| Crystal | Space group | Case | Method | Remark | Result |
|---|---|---|---|---|---|
| La₂Te₂O₇ | C2/m | point defect Te_La, Δμ at the growth limit of lowest defect ΔHf | ML-r2SCAN with HSE06 band edges | further charges may be stable | formation energy with Fermi level in mid gap 0.6 eV |
| Ca₁₂Al₄As₉P₃ | P2₁/c | point defect V_Al, Δμ at the growth limit of lowest defect ΔHf | ML-r2SCAN with HSE06 band edges | further charges may be stable | formation energy with Fermi level in mid gap 1.7 eV |
| ordered In₀.₅Ga₁.₅O₃ | P1̄ | point defect V_In | an ML model of the study of a defect (r2SCAN, against HSE06's band edges, with one trapped carrier's self-interaction removed) | further charges may be stable | defect's formation energy in mid-gap, under the growth that favours it 6.0 eV |
| CdAlSbS | R3m | point defect Sc_Al, Δμ at the growth limit of lowest defect ΔHf | ML-r2SCAN+rVV10 with HSE06 band edges | further charges may be stable | formation energy with Fermi level in mid gap 1.7 eV |
| HgAl₂S₄ | I4̄ | point defect V_Al, Δμ at the growth limit of lowest defect ΔHf | ML-r2SCAN+rVV10 with HSE06 band edges | further charges may be stable | formation energy with Fermi level in mid gap 2.6 eV |
| Ti₂Ir₂BiAs | Pm | point defect Hᵢ, Δμ at the growth limit of lowest defect ΔHf | ML-r2SCAN with HSE06 band edges | further charges may be stable | formation energy with Fermi level in mid gap 1.5 eV |
| TiSnO₄ | Cmmm | point defect Pt_Ti | an ML model of the study of a defect (r2SCAN, against HSE06's band edges) | further charges may be stable | defect's formation energy in mid-gap, under the growth that favours it 0.5 eV |
| CuGa₂PS₂ | I4̄m2 | point defect Cu_Ga, Δμ at the growth limit of lowest defect ΔHf | ML-r2SCAN with HSE06 band edges | further charges may be stable | formation energy with Fermi level in mid gap 0.6 eV |
| Lu₂RuO₅ | Pnma | point defect Hᵢ | an ML model of the study of a defect (r2SCAN, against HSE06's band edges) | further charges may be stable | defect's formation energy in mid-gap, under the growth that favours it 0.6 eV |
| Na3BS3 | Pnma | N on S's site, in the growth that favours it most | ML-r2SCAN with HSE06 band edges | further charges may be stable | formation energy with Fermi level in mid gap 3.0 eV |
| Ba₃ScInSb₄ | Pmn2₁ | point defect Hᵢ | an ML model of the study of a defect (r2SCAN+rVV10, against HSE06's band edges) | further charges may be stable | defect's formation energy in mid-gap, under the growth that favours it 1.1 eV |
| zircon-type tantalum borate | - | point defect Hᵢ | an ML model of the study of a defect (r2SCAN, against HSE06's band edges) | further charges may be stable | defect's formation energy in mid-gap, under the growth that favours it 1.3 eV |